To the reader: each result here is what a machine-learned model estimates the named functional would give, not a calculation or measurement. Some random noise has been added.

If you need the binding energy Eb (energy cost of separating the pair) for neutral defects for a defect pair of a Sb substitutional on As and an Au substitutional on In in CuAu-I ordered In0.5Ga0.5As (an ordered alloy), ML-HSE gives 0.4 eV.
The ML-r²SCAN functional places the segregation energy (negative when the best interface site is more stable than a site inside the semiconductor) for zinc on the Si sublattice at the interface that Si(001) forms with Pd2As (relaxed from COD 9012381) (remark: an idealized interface) at about -1.87 eV.
Our ML-r²SCAN+rVV10 estimate of the interfacial work of separation (both surfaces relaxed, impurity retained by the one that binds it more strongly) for a film of Ag(001) on PdCoO2(01-12) with 1.3e15 carbon atoms per square centimetre at the interface (remark: this method has passed no lab check, and failed one on pairs that react) is about 0.8 J m-2.
Note on a Va$_{\mathrm{Ti}}$-Zr$_{\mathrm{i}}$ pair in rutile TiO$_2$ (P4$_2$/mnm): pairing energy (positive means attraction) for neutral defects with ML-HSE is 9.3 eV.
The ML-r²SCAN data give the segregation energy (energy change on moving the dopant from inside the semiconductor to its most stable interface site) for one bismuth atom in place of a host Ge atom at the junction of Ti5Ge3 and Ge(001) (remark: an idealized interface) as -1.4 eV.
With the ML-r²SCAN functional, the segregation energy per atom (most stable interface position minus a position inside the semiconductor) for the Rh3Se8/Si(001) heterointerface hosting substitutional germanium on the Si site (remark: an idealized interface) works out to 0.0 eV.
The pair binding energy for neutral defects (positive if bound) that ML-HSE assigns to the (Cr_{i}–Mn_{i}) defect complex in CuAu-type InGaAs2 (compositionally ordered alloy) is about 2.6 eV.
For the interfacial segregation energy for interstitial fluorine placed at the NbGa3 (relaxed from COD 8107412)-on-SiGe(001) interface (remark: an idealized interface), the ML-r²SCAN value is about -1.1 eV.
For the binding energy (cost of moving the two defects far apart, all species neutral) for a pair of adjacent defects in monolayer MoS2 comprising the platinum adatom and an extra ruthenium atom on the monolayer, the ML-HSE value is 2.5 eV.
